ML estimates for known or invented materials (not calculations)

When ScPtGe₂As₅ [P1] is calculated with ML-r2SCAN+rVV10, the rigidity modulus is 47.3 GPa.

When C₁₂H₁₂Cl₂CoN₂ [I-4] is calculated with ML-DFT-r2SCAN, the rigidity modulus is 5.4 GPa.